{"compound": "Bi2MgMnO6", "space_group": "#15", "system": "at a temperature of 300 K", "method": "ML-r2SCAN+U", "lattice thermal diffusivity [mm²/s]": 1.03}
{"compound": "NaTiVO5", "space_group": "#15", "system": "at a temperature of 300 K", "method": "ML-DFT (r2SCAN)", "lattice thermal diffusivity [mm²/s]": 0.89}
{"compound": "Cs2SrPuO6", "space_group": "Fm-3m", "system": "at 300 K", "method": "ML-DFT (r2SCAN)", "lattice thermal diffusivity [mm²/s]": 1.54}
{"compound": "CaZnO2", "space_group": "Pna21", "system": "at 300 K", "method": "ML-DFT (r2SCAN)", "lattice thermal diffusivity [mm²/s]": 2.62}
{"compound": "AgScTiS4", "space_group": "#24", "system": "at a temperature of 300 K", "method": "ML-DFT (r2SCAN)", "lattice thermal diffusivity [mm²/s]": 0.89}
{"compound": "MgTi2Cu18O24", "space_group": "#15", "system": "at a temperature of 300 K", "method": "ML-r2SCAN+U", "lattice thermal diffusivity [mm²/s]": 2.35}
{"compound": "CaSb2PbO7", "space_group": "#4", "system": "at a temperature of 300 K", "method": "ML-DFT (r2SCAN)", "lattice thermal diffusivity [mm²/s]": 0.82}
{"compound": "SnCr2F8", "space_group": "#121", "system": "at a temperature of 300 K", "method": "ML-r2SCAN+U", "lattice thermal diffusivity [mm²/s]": 0.58}
{"compound": "CaPr2MnS5", "space_group": "I4/mcm", "system": "at 300 K", "method": "ML-DFT (r2SCAN)", "lattice thermal diffusivity [mm²/s]": 0.63}
{"compound": "Y4F2SeN4", "space_group": "#12", "system": "at a temperature of 300 K", "method": "ML-r2SCAN+rVV10", "lattice thermal diffusivity [mm²/s]": 1.95}
{"compound": "LiCu2PSe4", "space_group": "I-42m", "system": "at 300 K", "method": "ML-DFT (r2SCAN)", "lattice thermal diffusivity [mm²/s]": 1.66}
{"compound": "MgZrN2", "space_group": "#156", "system": "at a temperature of 300 K", "method": "ML-DFT (r2SCAN)", "lattice thermal diffusivity [mm²/s]": 9.1}
{"compound": "Ba3SrSbO6", "space_group": "#148", "system": "at a temperature of 300 K", "method": "ML-DFT (r2SCAN)", "lattice thermal diffusivity [mm²/s]": 0.73}
{"compound": "Li4ScIn3O8", "space_group": "#55", "system": "at a temperature of 300 K", "method": "ML-DFT (r2SCAN)", "lattice thermal diffusivity [mm²/s]": 1.26}
{"compound": "Be3V2Ge5Se8S9", "space_group": "#62", "system": "at a temperature of 300 K", "method": "ML-r2SCAN+rVV10", "lattice thermal diffusivity [mm²/s]": 2.50}
{"compound": "Eu4OBr6", "space_group": "P63mc", "system": "at 300 K", "method": "ML-r2SCAN+rVV10", "lattice thermal diffusivity [mm²/s]": 0.44}